Calculated results with some random noise added

When the beryllium–scandium complex (BeAl–ScAl) in wurtzite aluminum nitride [No. 186] is calculated with approximate DFT-HSE06, the binding energy (positive if they attract) (Be_Al(0) + Sc_Al(0) → Be_Al–Sc_Al(0)) is -0.11 eV.

When an aluminum substitutional on hafnium (AlHf) in ordered Hf0.5Zr0.5O2 [No. 7] (ordered alloy) is calculated with approximate DFT-HSE06, the transition level above valence band (0/-1) is 1.2 eV.

We ran approximate DFT-HSE06 on C on N's site next to a vacancy of Ga in wurtzite GaN [P63mc] (remark: C_N–v_Ga(0) can rearrange into a lower defect; C_N–v_Ga can rearrange into a lower defect) and found that its binding energy (positive if they attract) (between neutral defects) is 2.84 eV.

When the hafnium–hafnium complex (HfAl–HfAl) in theta-aluminum oxide is calculated with approximate DFT-HSE06, the transition level above valence band (+2/+1) is 5.24 eV.

We ran approximate DFT-HSE06 on the aluminum–vacancy complex (AlSi–VN) in β-silicon nitride [No. 176] and found that its transition level above valence band (0/-1) is 3.8 eV.

We ran approximate DFT-HSE06 on the boron–gallium complex (BSi–GaSi) in 4H-silicon carbide and found that its binding energy (positive if they attract) (between neutral defects) is 0.12 eV.

When the hydrogen–oxygen complex (H_i–O_i) in cubic yttria is calculated with approximate DFT-HSE06, the binding energy (positive if they attract) (H_i(+1) + O_i(0) → H_i–O_i(+1)) is 0.25 eV.

We ran approximate DFT-HSE06 on As on Ge's site next to Ga on Ge's site in rutile GeO2 [P42/mnm] (remark: at or just beyond a band edge in HSE06) and found that its transition level below conduction band (0/-2) is -0.35 eV.